FeRuRh in Imm2; ML-DFT-r2SCAN; largest spin moment within a sphere: 3.08 μB
CuTaNbTe4 in Pm; ML-DFT-r2SCAN; largest spin moment within a sphere: 0.51 μB
V3InGaRh3 in Cmme; ML-DFT-r2SCAN; largest spin moment within a sphere: 1.19 μB
Mg2Fe3P7F9 in Amm2; ML-DFT-r2SCAN; largest spin moment within a sphere: 1.84 μB
Cu2Ti3O8 in P2_1; ML-r²SCAN+U; largest spin moment within a sphere: 0.72 μB
CsFe3(HTaO4)2(TaO4)2 in C2/c; ML-r²SCAN+U; largest spin moment within a sphere: 4.01 μB
YMnAsO6 in P312; ML-r²SCAN+U; largest spin moment within a sphere: 2.63 μB
Zn4PdIr3 in Pmc2_1; ML-DFT-r2SCAN; largest spin moment within a sphere: 0.40 μB
NaMgCr2FeTeO11 in P2_1; ML-r²SCAN+U; largest spin moment within a sphere: 3.96 μB
KMoCl(V2Cl7) in P2_1/c; ML-r²SCAN+U; largest spin moment within a sphere: 2.32 μB
CoPt4Ir in P4/mmm; ML-DFT-r2SCAN; largest spin moment within a sphere: 2.30 μB
Ti4MnZn2Rh2 in Cmmm; ML-DFT-r2SCAN; largest spin moment within a sphere: 0.94 μB
Sc2CrAuIr in Pmc2_1; ML-DFT-r2SCAN; largest spin moment within a sphere: 3.23 μB
Ba2NiTeO6 in C2/m; ML-DFT-r2SCAN; largest spin moment within a sphere: 1.66 μB
RbCrZrO6 in P2_1/c; ML-r²SCAN+U; largest spin moment within a sphere: 0.78 μB
Sr4MnTi3O12 in P2/m; ML-r²SCAN+U; largest spin moment within a sphere: 2.59 μB
Fe6NiPdRh24 in Cmmm; ML-DFT-r2SCAN; largest spin moment within a sphere: 3.43 μB
FeNi2Pt2 in I4/mmm; ML-DFT-r2SCAN; largest spin moment within a sphere: 3.26 μB
Fe3Mn2Ga2 in R-3m; ML-DFT-r2SCAN; largest spin moment within a sphere: 3.42 μB
CaNi3O4 in Ama2; ML-r²SCAN+U; largest spin moment within a sphere: 1.50 μB
MgNiCo2O6 in P-1; ML-DFT-r2SCAN; largest spin moment within a sphere: 1.46 μB
MgMn3Al12 in P4/mmm; ML-DFT-r2SCAN; largest spin moment within a sphere: 2.95 μB
Nd2LuOs2 in Immm; ML-DFT-r2SCAN (remark: 4f moments left out); largest spin moment within a sphere: 0.25 μB
Mg2Ag5Sn4MoAu18 in P3m1; ML-DFT-r2SCAN; largest spin moment within a sphere: 2.05 μB